Q: What does ML-HSE06 + SOC give for Zn0.5Cd0.5Se0.125Te0.875/InP0.4375Sb0.5625 on InAs(001) (remark: this method failed a lab check)?
A: The conduction-band offset (InP0.4375Sb0.5625 minus Zn0.5Cd0.5Se0.125Te0.875) is -0.60 eV.

Q: What does ML-r2SCAN give for rhombohedral Mg5Sn3(ThN2)2N6 in No. 166 (remark: without LO-TO splitting)?
A: The highest Γ-point phonon frequency is 659 cm-1.

Q: What does ML-r2SCAN give for rhombohedral Sr6HoGa(BO3)6 in No. 148?
A: The ε_inf is 3.07.

Task: estimate the ML-r2SCAN result for tetragonal Y4TiInMoN4 in No. 123.
Answer: electron-phonon resistivity at 300 K 40.9 micro-ohm cm

Task: estimate the ML-r2SCAN+rVV10 result for the rhombohedral CdGa4P4S(11-20) surface in No. 160.
Answer: ionisation energy 5.68 eV

Q: What does ML-r2SCAN give for the cubic Ba3SbO(2 1 0) surface in No. 221?
A: The surface energy per unit area is 0.42 J/m².

Task: estimate the ML-HSE06 result for monoclinic NbInC2 in No. 15 (remark: without LO-TO splitting).
Answer: highest Γ-point phonon frequency 883 cm-1

Q: What does ML-HSE06 give for rhombohedral sodium hyperoxide (NaO2) in No. 166?
A: The predicted band gap Eg is 1.65 eV.